Surrogate-model predictions

According to ML-estimated r²SCAN+rVV10, YVO4(100) (zircon structure) with an Os(0001) overlayer (remark: this method failed a lab check: a work of adhesion's change between two substrates) has a work of separation of 1.11 J/m².
According to ML-estimated r²SCAN+rVV10, cubic La(100)/Bi2GeO5(100) (remark: this method failed a lab check: work of separation) has a work of separation of 3.51 J/m².
At the ML-estimated r²SCAN+rVV10 level, Mo2B(211)/Co2AlSi2(01-11) shows a work of separation of 3.88 J/m².
According to ML-estimated r²SCAN+rVV10, YRh2(111)/SrPd2(111) has a work of separation of 3.36 J/m².